Machine-learning estimates for known or invented materials:

With ML-r2SCAN+U, we obtain for rhombohedral V3O7Zn (R3m, no. 160) a ΔE to next CB (same spin) of 0.01 eV. Calculations on triclinic Mn7Sb10O18Br8 (P-1, no. 2) with ML-r2SCAN+U+rVV10 yield a ΔE to next CB (same spin) of 0.06 eV. Calculations on NiFe2SnO6 (Pnnm) with ML-r2SCAN+U yield a ΔE to next CB (same spin) of 0.01 eV. Calculations on C7H7CoNO6 (C2/c) with ML-r2SCAN+rVV10 yield a ΔE to next CB (same spin) of 0.01 eV. Calculations on NiPdGaF6 (C2/c) with ML-r2SCAN+U yield a ΔE to next CB (same spin) of 0.01 eV. With ML-r2SCAN+rVV10, we obtain for C6H18FeHgN4Sb2O5 (P-1) a ΔE to next CB (same spin) of 0.14 eV. With ML-r2SCAN+U, we obtain for rhombohedral scandium nickel titanium oxide Sc2NiTiO6 (R3, no. 146) a ΔE to next CB (same spin) of 0.01 eV. Calculations on cubic ordered Cs0.5K2Rb1.5AmFe3I16 (P-43m, no. 215) with ML-r2SCAN+U+rVV10 yield a ΔE to next CB (same spin) of 0.01 eV. With ML-r2SCAN, we obtain for hexagonal RbNpO5C (P63/mmc, no. 194) a ΔE to next CB (same spin) of 0.01 eV. With ML-r2SCAN, we obtain for monoclinic copper palladium fluoride CuPdF4 (Pc, no. 7) a ΔE to next CB (same spin) of 0.04 eV. Calculations on tetragonal sodium aluminum copper fluoride NaAlCu2F8 (I422, no. 97) with ML-r2SCAN yield a ΔE to next CB (same spin) of 0.02 eV. With ML-r2SCAN+U+rVV10, we obtain for KFe3AgBr2Cl2F5 (C2/c) a ΔE to next CB (same spin) of 0.03 eV. Calculations on Li2Tc2Ni7Se8O8 (C2/m) with ML-r2SCAN+U+rVV10 yield a ΔE to next CB (same spin) of 0.08 eV. With ML-r2SCAN+U, we obtain for monoclinic PtCrZnV2O9 (P2, no. 3) a ΔE to next CB (same spin) of 0.09 eV. Calculations on orthorhombic potassium manganese chloride K5MnCl8 (Cmmm, no. 65) with ML-r2SCAN+U+rVV10 yield a ΔE to next CB (same spin) of 3.08 eV. With ML-r2SCAN, we obtain for monoclinic copper gadolinium fluoride Cu3GdF9 (Cc, no. 9) a ΔE to next CB (same spin) of 0.02 eV. Calculations on monoclinic MnSeO4F (C2/c, no. 15) with ML-r2SCAN+U yield a ΔE to next CB (same spin) of 0.42 eV. With ML-r2SCAN, we obtain for monoclinic CuCaAs4O12 (C2/c, no. 15) a ΔE to next CB (same spin) of 0.04 eV. With ML-r2SCAN+rVV10, we obtain for monoclinic rubidium plutonium sulfide Rb2PuS3 (C2/m, no. 12) a ΔE to next CB (same spin) of 0.02 eV. Calculations on BeNiAl4O8 (Cmc21) with ML-r2SCAN+U yield a ΔE to next CB (same spin) of 0.00 eV. Calculations on orthorhombic MnSr5Sb2O11 (Cmcm, no. 63) with ML-r2SCAN+U yield a ΔE to next CB (same spin) of 1.09 eV. With ML-r2SCAN+U, we obtain for Ag4FeF7 (P-1) a ΔE to next CB (same spin) of 1.02 eV. Calculations on triclinic rubidium lanthanum cerium sulfide Rb3La2CeS6 (P1, no. 1) with ML-r2SCAN+rVV10 yield a ΔE to next CB (same spin) of 0.04 eV. With ML-r2SCAN+U, we obtain for K2ZnNiF6 (I-4) a ΔE to next CB (same spin) of 0.13 eV. With ML-r2SCAN+rVV10, we obtain for C7H7CuNO6 (C2/c) a ΔE to next CB (same spin) of 0.01 eV. Calculations on kosmochlor (CrNaSi2O6) with ML-r2SCAN+U yield a ΔE to next CB (same spin) of 0.00 eV. Calculations on Sr2Ca2Mn5Be5F28 (Cmc21) with ML-r2SCAN yield a ΔE to next CB (same spin) of 0.69 eV. Calculations on Li4Mn3Ti5O16 (Pm) with ML-r2SCAN+U yield a ΔE to next CB (same spin) of 0.22 eV. With ML-r2SCAN, we obtain for Ag2FeS2 (Ibam) a ΔE to next CB (same spin) of 0.08 eV. With ML-r2SCAN+U+rVV10, we obtain for rhombohedral lead vanadium fluoride Pb2VF6 (R-3, no. 148) a ΔE to next CB (same spin) of 1.11 eV. Calculations on Ra2ErCo2B6O15 (R-3) with ML-r2SCAN+U yield a ΔE to next CB (same spin) of 0.28 eV. Calculations on monoclinic europium tin chloride EuSn2Cl6 (C2/m, no. 12) with ML-r2SCAN+rVV10 yield a ΔE to next CB (same spin) of 0.59 eV.